Q: What does an ML model of a dielectric-dependent hybrid+SOC give for β-AlIn0.5Ga0.5O3/β-Al0.5In0.25Ga1.25O3 on β-Al1.25Ga0.75O3(−201) (remark: this method failed a lab check)?
A: The Ec(β-Al0.5In0.25Ga1.25O3) - Ec(β-AlIn0.5Ga0.5O3) is 0.06 eV.

Q: What does an ML model of a dielectric-dependent hybrid+SOC give for the β-AlxIn1−xGaO3 (x = 0.75)/β-(AlxGa1−x)2O3 (x = 0.25) heterojunction (substrate: β-Ga2O3(010)) (remark: this method failed a lab check)?
A: The Ec(β-Al0.5Ga1.5O3) - Ec(β-Al0.75In0.25GaO3) is -0.04 eV.

Q: What does ML-r2SCAN meta-GGA give for BiGaO3(10-14) surface in No. 167?
A: The ionization potential is 6.05 eV.

Task: estimate the ML-HSE06 hybrid DFT result for Sr5In2Se3S5 in No. 43.
Answer: high-frequency dielectric constant ε∞ 4.94

Task: estimate the ML-r2SCAN meta-GGA result for a neutral oxygen vacancy in MnRuO3 in No. 62 (O-rich limit).
Answer: defect formation energy 3.73 eV

Q: What does ML-r2SCAN meta-GGA give for Li in Ru at 900 K?
A: The Gibbs energy of GB segregation is -0.49 eV.

Task: estimate the ML-r2SCAN meta-GGA result for La3Au4Zn2 in C2/m.
Answer: Drude plasma energy ħΩ_p 3.89 eV

Q: What does ML-r²SCAN+rVV10 give for ThTe2Cl2 in No. 12?
A: The Drude plasma energy ħΩ_p is 3.08 eV.